crystal, space group, system, functional, remark, ε(0/-1) − E_v [eV]
K2ZrAl3Sn10Sb, P-1, C on Sb's site, ML-r2SCAN with HSE06 band edges, further charges may be stable, 0.0
PtS2, Pnma, F on S's site, ML-r2SCAN with HSE06 band edges, further charges may be stable, 1.2
FeF3, "Pnma, no. 62", point defect S_F, ML-r2SCAN with HSE06 band edges, further charges may be stable, 4.3
CsNbB2O6, Pmn21, Ga on B's site, ML-DD-RSH-CAM, further charges may be stable, 5.8
MgCo2Mn2O8, Imm2, O vacancy, ML-DFT-HSE06, further charges may be stable, 2.4
CsK2Y(PO4)2, P-3m1, N on O's site, ML-r2SCAN with HSE06 band edges, further charges may be stable, 2.8
ScIn7N8, Cm, N on In's site, ML-r2SCAN with HSE06 band edges, further charges may be stable, 1.6
Na3InSb2, P21/c, Ca on Na's site, ML-DFT-HSE06, further charges may be stable, 1.0
Hf3ZrO8, "P-1, no. 2", point defect Al_Zr, ML-r2SCAN with HSE06 band edges, further charges may be stable, 1.1
Na3Tm2InSe6, C2/m, Mg on In's site, ML-DD-RSH-CAM, further charges may be stable; 4f levels left out, 0.4
InTaO4, P2/c, interstitial Ta, ML-DD-RSH-CAM, further charges may be stable, 5.8
Na3Mn2US6, P63mc, interstitial S, ML-DD-RSH-CAM, further charges may be stable, 1.9